Machine-learning estimates

- Hf3Sc3Sb2N2 in Pmma, neutral N vacancy, N-rich: ML-r²SCAN formation energy 4.0 eV